ML-r²SCAN+rVV10 predicts that BiGaAlSe4 (bismuth gallium aluminum selenide) (P4/nnc, no. 126) has an estimated electronic band gap of 2.38 eV.

ML-r²SCAN gives Nb3FeRh4 intermetallic (Pbam, no. 55) an estimated electronic band gap of 0.00 eV.

ML-r²SCAN gives HfRhZn11 intermetallic (C2/m, no. 12) an estimated electronic band gap of 0.00 eV.

ML-r²SCAN gives ZnCu4Se4O2 (Fmm2, no. 42) an estimated electronic band gap of 0.00 eV.

ML-GGA-PBEsol gives La3NTe (Pnma, no. 62) an estimated electronic band gap of 0.00 eV.

ML-r²SCAN predicts that Y2VO4(AsO4) (I-4m2, no. 119) has an estimated electronic band gap of 3.75 eV.

ML-r²SCAN gives LaZr14Se8S8 (P63mc) an estimated electronic band gap of 0.00 eV.

ML-r²SCAN predicts that Mg3Al2(SO4)(OH)2F8·2H2O (C2/c, no. 15) has an estimated electronic band gap of 6.70 eV.

ML-r²SCAN predicts that ScZr2AgN (scandium zirconium silver nitride) (P4/mmm, no. 123) has an estimated electronic band gap of 0.00 eV.

ML-r²SCAN predicts that PbSn15S32 (lead tin sulfide) (R-3m, no. 166) has an estimated electronic band gap of 1.20 eV.

ML-r²SCAN+rVV10 gives CaPb2SnS4 (P4/mmm) an estimated electronic band gap of 0.06 eV.

ML-r²SCAN gives LaMnN2 (lanthanum manganese nitride) (P1, no. 1) an estimated electronic band gap of 0.20 eV.